Surrogate-model predictions

{"compound": "hcp Tl (0001)/cubic LiCl (100)", "method": "estimated r²SCAN+rVV10", "remark": "this method failed a lab check: work of separation", "ideal work of separation [J/m2]": 0.3}
{"compound": "tetragonal BaNb4O6 (100)/cubic LaSe (100)", "method": "estimated r²SCAN+rVV10", "ideal work of separation [J/m2]": 2.14}
{"compound": "film of Zn (0001) on rock salt-structured NaF (001)", "method": "estimated r²SCAN+rVV10", "remark": "this method failed a lab check: a work of adhesion's change between two substrates", "ideal work of separation [J/m2]": 0.34}
{"compound": "tetragonal InBi (001)/cubic C (100)", "method": "estimated r²SCAN+rVV10", "remark": "this method failed a lab check: work of separation", "ideal work of separation [J/m2]": 1.19}
{"compound": "Mg(0001) on ZrSi(111) (FeB structure)", "method": "estimated r²SCAN+rVV10", "remark": "this method has passed no lab check, and failed one on pairs that react", "ideal work of separation [J/m2]": 1.82}
{"compound": "Cmce CoGe2(110) on P-6m2 NbN(10-12)", "method": "estimated r²SCAN+rVV10", "ideal work of separation [J/m2]": 4.12}
{"compound": "cubic CdF2 (110)/cubic PbSe (110)", "method": "estimated r²SCAN+rVV10", "ideal work of separation [J/m2]": 0.69}
{"compound": "cubic YbHg (110)/cubic Y2O3 (110)", "method": "estimated r²SCAN+rVV10", "remark": "this method failed a lab check: work of separation", "ideal work of separation [J/m2]": 1.83}
{"compound": "antiperovskite Ti3AlN (110)/cation-ordered rock-salt Li3NbO4 (110)", "method": "estimated r²SCAN+rVV10", "remark": "this method failed a lab check: work of separation", "ideal work of separation [J/m2]": 2.1}
{"compound": "film of Pt3Sn (111) on valentinite-structured Sb2O3 (100)", "method": "estimated r²SCAN+rVV10", "remark": "this method failed a lab check: a work of adhesion's change between two substrates", "ideal work of separation [J/m2]": 0.74}
{"compound": "β-Ta2N (0001)/tetragonal ZrO2 (100)", "method": "estimated r²SCAN+rVV10", "remark": "this method failed a lab check: work of separation", "ideal work of separation [J/m2]": 2.65}
{"compound": "anti-ThCr2Si2-type Gd2BiO2 (001)/cubic CaO (100)", "method": "estimated r²SCAN+rVV10", "remark": "this method failed a lab check: work of separation", "ideal work of separation [J/m2]": 0.77}
{"compound": "cubic PbTiO3 (100)/hexagonal MoS2 (0001)", "method": "estimated r²SCAN+rVV10", "ideal work of separation [J/m2]": 0.78}
{"compound": "rhombohedral GeTe (11-20)/monoclinic AlNbO4 (110)", "method": "estimated r²SCAN+rVV10", "ideal work of separation [J/m2]": 0.5}
{"compound": "tetragonal WSi2 (001)/cubic PdCu3 (100)", "method": "estimated r²SCAN+rVV10", "ideal work of separation [J/m2]": 3.91}
{"compound": "fcc Cu (111)/cubic GaAs (110)", "method": "estimated r²SCAN+rVV10", "remark": "this method failed a lab check: work of separation", "ideal work of separation [J/m2]": 1.65}
{"compound": "film of NiAl (110) on Ti-terminated orthorhombic perovskite-structured CaTiO3 (010)", "method": "estimated r²SCAN+rVV10", "remark": "this method failed a lab check: a work of adhesion's change between two substrates", "ideal work of separation [J/m2]": 1.11}
{"compound": "orthorhombic NiGe (001)/fcc Cu (110)", "method": "estimated r²SCAN+rVV10", "ideal work of separation [J/m2]": 3.04}
{"compound": "film of Ca (111) on rock salt-structured ZrN (001)", "method": "estimated r²SCAN+rVV10", "remark": "this method has passed no lab check, and failed one on pairs that react", "ideal work of separation [J/m2]": 1.37}
{"compound": "film of TiN (001) on scheelite-structured CaMoO4 (001)", "method": "estimated r²SCAN+rVV10", "remark": "this method failed a lab check: a work of adhesion's change between two substrates", "ideal work of separation [J/m2]": 0.89}
{"compound": "I4/mcm Zr2Ni(110) on Fm-3m VH2(111)", "method": "estimated r²SCAN+rVV10", "ideal work of separation [J/m2]": 3.08}
{"compound": "cubic FeRh (100)/tetragonal CuMnAs (001)", "method": "estimated r²SCAN+rVV10", "ideal work of separation [J/m2]": 3.57}
{"compound": "trigonal Ti3O (0001)/tetragonal WSi2 (110)", "method": "estimated r²SCAN+rVV10", "ideal work of separation [J/m2]": 4.88}
{"compound": "P4/mmm FeNi(001) on Fm-3m ZrN(100)", "method": "estimated r²SCAN+rVV10", "ideal work of separation [J/m2]": 2.56}
{"compound": "fcc Pd (110)/rhombohedral Ti5Al2C3 (0001)", "method": "estimated r²SCAN+rVV10", "ideal work of separation [J/m2]": 5.29}
{"compound": "cubic AgCl (100)/TiO2 (112) [I41/amd]", "method": "estimated r²SCAN+rVV10", "ideal work of separation [J/m2]": 0.62}
{"compound": "R-3m HgIn(11-20) on Fm-3m Cu(100)", "method": "estimated r²SCAN+rVV10", "ideal work of separation [J/m2]": 2.09}
{"compound": "cubic AlP (111)A/cubic CeO2 (111)", "method": "estimated r²SCAN+rVV10", "ideal work of separation [J/m2]": 2.1}
{"compound": "film of Sn (100) on MnP-structured PdSi (111)", "method": "estimated r²SCAN+rVV10", "remark": "this method has passed no lab check, and failed one on pairs that react", "ideal work of separation [J/m2]": 1.54}
{"compound": "Pm-3m TiRu(100) on I4/mmm Bi2O2Te(101)", "method": "estimated r²SCAN+rVV10", "remark": "this method failed a lab check: work of separation", "ideal work of separation [J/m2]": 3.01}
{"compound": "β-Mo2N (001)/rock-salt KI (110)", "method": "estimated r²SCAN+rVV10", "remark": "this method failed a lab check: work of separation", "ideal work of separation [J/m2]": 0.46}
{"compound": "Fm-3m Ni(111) on P63/mmc NbSe2(0001)", "method": "estimated r²SCAN+rVV10", "ideal work of separation [J/m2]": 1.95}